Compound  Method  Remark  p-SBH [eV]
4H-SiC(000-1)–Mo3Ge interface  ML-r²SCAN with HSE06 band edges  this method failed a lab check  1.6
TiNi on H-terminated diamond(001)  ML-r²SCAN with HSE06 band edges  this method failed a lab check  0.8
4H-SiC(0001)–Ni2Ga3 interface  ML-r²SCAN with HSE06 band edges  this method failed a lab check  1.7
Si(110)–Ni2In3 interface, with Ir segregation  ML-r²SCAN with HSE06 band edges  this method failed a lab check  0.5
BeTe(001)–TaRh3 interface  ML-r²SCAN with HSE06 band edges  this method failed a lab check  0.3
ZnO(000-1)–PtSn4 interface  ML-r²SCAN with HSE06 band edges  this method failed a lab check  2.2
LaIr5 on Ga2AsSb(001)  ML-r²SCAN with HSE06 band edges  this method failed a lab check  0.4
BePd on Ge(111)  ML-r²SCAN with HSE06 band edges  this method failed a lab check  0.0
AlN(0001)–PtIn2 interface  ML-r²SCAN with HSE06 band edges  this method failed a lab check  3.1
ZnTe(110)–YNi5 interface  ML-r²SCAN with HSE06 band edges  this method failed a lab check  1.1
N-terminated diamond(100)–PdSn interface  ML-r²SCAN with HSE06 band edges  this method failed a lab check  2.0
ZnTe(001)–YRh interface  ML-r²SCAN with HSE06 band edges  this method failed a lab check  1.2
CdZnTe2(001)–ZrC interface  ML-r²SCAN with HSE06 band edges  this method failed a lab check  0.9
AlN(0001)–LaZn interface  ML-r²SCAN with HSE06 band edges  this method failed a lab check  3.2
GaN(000-1)–Ta interface  ML-r²SCAN with HSE06 band edges  this method failed a lab check  2.7
α-Ga2O3(11-20)–Ta interface  ML-r²SCAN with HSE06 band edges  this method failed a lab check  4.3
β-Ga2O3(001)–HfC interface  ML-r²SCAN with HSE06 band edges  this method failed a lab check  4.3
O-terminated diamond(110)–VN interface  ML-r²SCAN with HSE06 band edges  this method failed a lab check  1.9
Ge(110)–MoSi2 interface  ML-r²SCAN with HSE06 band edges  this method failed a lab check  0.1
β-Ga2O3(001)–TiGe2 interface  ML-r²SCAN with HSE06 band edges  this method failed a lab check  4.2
Ge(100)–TiN interface  ML-r²SCAN with HSE06 band edges  this method failed a lab check  0.0
HfAl3 on InAlAs2(110)  ML-r²SCAN with HSE06 band edges  this method failed a lab check  0.9
diamond(110)–TiPt3 interface  ML-r²SCAN with HSE06 band edges  this method failed a lab check  1.0
Ti3Pt on InAs(001)  ML-r²SCAN with HSE06 band edges  this method failed a lab check  0.6